Surrogate-model predictions

{"compound": "Ag(111) on a TmMg(110) substrate", "method": "estimated r2SCAN+rVV10", "W_sep [J/m2]": 2.35}
{"compound": "Fe3Si(110) on a tetragonal PbTiO3(100) substrate", "method": "estimated r2SCAN+rVV10", "remark": "this method failed a lab check: work of separation", "W_sep [J/m2]": 1.63}
{"compound": "InTe(111) on a NiSi(111) substrate", "method": "estimated r2SCAN+rVV10", "W_sep [J/m2]": 1.71}
{"compound": "Pd(111)/N-terminated ε-Fe2N-structured Ta2N(11−21)", "method": "estimated r2SCAN+rVV10", "remark": "this method has passed no lab check, and failed one on pairs that react", "W_sep [J/m2]": 3.01}
{"compound": "K2SO4(100) on a CaI2(0001) substrate", "method": "estimated r2SCAN+rVV10", "W_sep [J/m2]": 0.15}
{"compound": "P21/c Pt5Se4(001) on Fm-3m LaH2(110)", "method": "estimated r2SCAN+rVV10", "W_sep [J/m2]": 1.77}
{"compound": "hexagonal Co(10-10) on a Rh(100) substrate", "method": "estimated r2SCAN+rVV10", "W_sep [J/m2]": 4.34}
{"compound": "Ta2N(10-10) on a Nb3Se4(10-10) substrate", "method": "estimated r2SCAN+rVV10", "W_sep [J/m2]": 1.96}
{"compound": "Ti3InN(100) on a CoCr2O4(100) substrate", "method": "estimated r2SCAN+rVV10", "remark": "this method failed a lab check: work of separation", "W_sep [J/m2]": 4.43}
{"compound": "P63mc AlN(0001)A on 6H SiC(0001)A", "method": "estimated r2SCAN+rVV10", "W_sep [J/m2]": 4.97}
{"compound": "TiN(100) on a ZnIn2Te4(100) substrate", "method": "estimated r2SCAN+rVV10", "remark": "this method failed a lab check: work of separation", "W_sep [J/m2]": 0.57}
{"compound": "NiSb2(010) on a Zr5Te4(110) substrate", "method": "estimated r2SCAN+rVV10", "W_sep [J/m2]": 1.02}
{"compound": "FePt(001) on a Li3N(11-20) substrate", "method": "estimated r2SCAN+rVV10", "remark": "this method failed a lab check: work of separation", "W_sep [J/m2]": 2.55}
{"compound": "Ti3AlN(110) on an ErAs(100) substrate", "method": "estimated r2SCAN+rVV10", "W_sep [J/m2]": 2.52}
{"compound": "Mo2C(111) on a PdTe(10-10) substrate", "method": "estimated r2SCAN+rVV10", "W_sep [J/m2]": 2.66}
{"compound": "ErMg(110) on a TaMoN(001) substrate", "method": "estimated r2SCAN+rVV10", "W_sep [J/m2]": 2.41}
{"compound": "Pm-3m TbZn(110) on Pnma PtSi(100)", "method": "estimated r2SCAN+rVV10", "W_sep [J/m2]": 3.08}
{"compound": "Cmc21 Si2N2O(010) on P-3m1 Ho2O2Se(0001)", "method": "estimated r2SCAN+rVV10", "W_sep [J/m2]": 2.2}
{"compound": "P63/mmc VP(10-10) on Fm-3m YSb(100)", "method": "estimated r2SCAN+rVV10", "W_sep [J/m2]": 1.16}
{"compound": "InTe(111) on a CoSi(110) substrate", "method": "estimated r2SCAN+rVV10", "W_sep [J/m2]": 1.36}
{"compound": "Au(111) on Ta2B(101) (CuAl2 structure)", "method": "estimated r2SCAN+rVV10", "remark": "this method has passed no lab check, and failed one on pairs that react", "W_sep [J/m2]": 3.52}
{"compound": "P6/mmm VB2(10-12) on P21/m Ir4Si5(001)", "method": "estimated r2SCAN+rVV10", "W_sep [J/m2]": 4.03}
{"compound": "SrSn2As2(0001) on a monoclinic MoO2(10-1) substrate", "method": "estimated r2SCAN+rVV10", "W_sep [J/m2]": 0.5}
{"compound": "LaS(100) on a CoO(100) substrate", "method": "estimated r2SCAN+rVV10", "remark": "this method failed a lab check: work of separation", "W_sep [J/m2]": 0.93}
{"compound": "PaIr3(111) on a CsF(100) substrate", "method": "estimated r2SCAN+rVV10", "remark": "this method failed a lab check: work of separation", "W_sep [J/m2]": 1.02}
{"compound": "TaC(100) on a cubic GaN(100) substrate", "method": "estimated r2SCAN+rVV10", "remark": "this method failed a lab check: work of separation", "W_sep [J/m2]": 3.46}
{"compound": "HoS(100) on a NaMgF3(101) substrate", "method": "estimated r2SCAN+rVV10", "remark": "this method failed a lab check: work of separation", "W_sep [J/m2]": 1.16}
{"compound": "BiInO3(100) on a PrScO3(100) substrate", "method": "estimated r2SCAN+rVV10", "W_sep [J/m2]": 2.53}
{"compound": "Ag(111) on WO3(010) (monoclinic tungsten trioxide structure)", "method": "estimated r2SCAN+rVV10", "remark": "this method failed a lab check: a work of adhesion's change between two substrates", "W_sep [J/m2]": 0.61}
{"compound": "Fm-3m Rh(111) on Pnma SrGd2O4(100)", "method": "estimated r2SCAN+rVV10", "remark": "this method failed a lab check: work of separation", "W_sep [J/m2]": 0.98}
{"compound": "CoGe2(111) on a RuAl2(111) substrate", "method": "estimated r2SCAN+rVV10", "remark": "this method failed a lab check: work of separation", "W_sep [J/m2]": 2.56}
{"compound": "YCu5(10-10) on a Cr5B3(101) substrate", "method": "estimated r2SCAN+rVV10", "W_sep [J/m2]": 3.91}